Rough figures, taken from calculations and perturbed at random.

The approximate r²SCAN (VASP, relaxed) result for the segregation energy E$_{seg}$ from the bulk of B in a void of the film (site 3, with 3 Ti, 4 Ge and 1 Si as neighbours) at a contact of amorphous Ti0.50(Si,Ge)0.50 on Si0.5Ge0.5, sample 16 is 0.1 eV.
The binding energy of the complex (energy released on pairing) for ($\mathrm{Ba_{Hf}}$–$\mathrm{Ti_{Hf}}$)$^{×}$ formed from $\mathrm{Ba_{Hf}}^{×}$ + $\mathrm{Ti_{Hf}}^{×}$ for the complex formed by substitutional Ti on the Hf site and substitutional Ba on the Hf site ($\mathrm{Ti_{Hf}}$–$\mathrm{Ba_{Hf}}$) in m-HfO$_2$ (remark: the host may rearrange around Ba_Hf–Ti_Hf(0); the host may rearrange around Ba_Hf(0)), according to approximate PBE0, is 1.37 eV.
Here the E$_{mig}$ along [0 0 1] for Be migration by the interstitial mechanism in SiO2 (P3221, α-quartz, charge +2) is given by approximate r2SCAN as about 0.25 eV.
With approximate HSE06, the migration energy barrier E$_m$ parallel to the (0 0 1) plane for migration of the Hf interstitial in AlN (q=+2) is about 3.04 eV.
